{"compound": "R3m InGaZnO4(11-20) on Cmcm Ta3N5(001)", "method": "ML-r²SCAN+rVV10 with HSE06 band edges", "valence-band edge of InGaZnO4 above that of Ta3N5 [eV]": -1.49}
{"compound": "GeN2", "space_group": "Pa-3", "method": "ML-DFT-r2SCAN", "ε_elec from r2SCAN": 6.96}
{"compound": "Zn15GeSe16", "space_group": "I-43m", "system": "interstitial C", "method": "an ML model of the study of a defect (r²SCAN, against HSE06's band edges, with one trapped carrier's self-interaction removed)", "remark": "further charges may be stable", "defect formation energy for a midgap Fermi level, minimized over the allowed atomic chemical potentials [eV]": 4.50}
{"compound": "BaAl4Se7", "space_group": "Pc", "method": "ML-DFT-r2SCAN", "formation energy from the elements [eV atom⁻¹]": -1.28}
{"compound": "KCuHgSiTe4", "space_group": "P31", "system": "(10-10) surface, from the bulk band edges", "method": "ML-DFT-HSE06", "E_vac − E_VBM [eV]": 4.70}
{"compound": "β-Al0.25In0.5Ga1.25O3/β-(AlxGa1−x)2O3 (x = 0.625) heterojunction (substrate: β-Al0.75Ga1.25O3(001))", "method": "an ML model of a dielectric-dependent hybrid + spin-orbit coupling", "remark": "this method failed a lab check", "valence-band edge of β-Al0.25In0.5Ga1.25O3 above that of β-Al1.25Ga0.75O3 [eV]": 0.49}
{"compound": "SrZnI4", "space_group": "I4_1/a", "method": "ML-DFT-r2SCAN", "isotopically pure average lattice thermal conductivity at 300 K (r2SCAN, BTE) [W/m·K]": 0.55}
{"compound": "Y3Fe3SiGe2", "space_group": "Pm-3m", "system": "(110) surface", "method": "ML-DFT-r2SCAN", "γ_surf [J/m2]": 1.33}
{"compound": "BaCaAl2Nb2O10", "space_group": "Pc", "method": "ML-DFT-HSE06", "estimated electronic band gap [eV]": 4.49}
{"compound": "Ta20.9Zn5.4Ti2.8Hf2.5O68.4 glass", "method": "ML-r²SCAN with HSE06's shift", "remark": "a learned potential made the glass; this method failed a lab check", "estimated E_g (Tauc) [eV]": 4.54}
{"compound": "Cr(110) on CuAlO2(01−12) (delafossite structure)", "method": "ML-r²SCAN+rVV10", "remark": "this method failed a lab check", "interfacial cleavage energy [J/m2]": 2.05}
{"compound": "bilayer Zr2PTe2", "method": "ML-r²SCAN+rVV10", "remark": "this method failed a lab check", "reversible work of separation per unit interface area [J/m2]": 0.361}
{"compound": "Zn20.8B18.5Y4.9O55.8 glass", "method": "ML-r²SCAN+rVV10", "remark": "a learned potential made the glass", "elastic modulus [GPa]": 79}
{"compound": "Al24.6Hf6.8Nb3.4Zn3O62.1 glass", "method": "ML-r²SCAN+rVV10", "remark": "a learned potential made the glass", "elastic modulus [GPa]": 145}
{"compound": "AgIn36Te17Se18", "space_group": "Cm", "system": "neutral Se vacancy, Se-rich", "method": "ML-r²SCAN+rVV10", "formation energy [eV]": 1.90}
{"compound": "Mg2Cd2Te3Se", "space_group": "C2", "system": "N substituting for Se (N_Se)", "method": "ML-r²SCAN+rVV10 with HSE06 band edges", "remark": "further charges may be stable", "(-/0) charge transition level above the VBM [eV]": 0.20}